Estimates from a network trained on simulations for materials that may not exist (not simulated directly):

According to ML-HSE, a Ni(IO3)2(100) slab (P21/m) (from the bulk band edges) has an IP of 8.09 eV.
According to ML-r²SCAN, amorphous Si80Nb12Zr8 oxide (remark: a learned potential made the glass) has a dielectric constant κ (static) of 5.23.
At the ML-r²SCAN level, the (11-24) surface of CsMnP (P63/mmc) shows a specific surface energy of 0.40 J m⁻².
At the ML-r²SCAN level, Pa2Tl2Pb21Cl6F48 (P2/c) shows a K0 of 42.2 GPa.
According to ML-r2SCAN+rVV10, trigonal Sc2C(0001)/cubic ZrO2(110) (remark: this method failed a lab check) has a work of interfacial separation of 2.18 J m⁻².
At the ML model of the study of adsorption in HSE06 (starting from r2SCAN+rVV10's structures) level, the (101) surface of V2CrFe (P4/mmm) shows an E_ads of CO (HSE06) of -2.55 eV.
According to ML-r²SCAN, Pt2Pd3Sn (R-3m) has a G-modulus of 51 GPa.
At the ML-r2SCAN and r2SCAN+rVV10 level, MgHg2Ge3Te6 (I-4m2) shows an ε_inf of 18.1.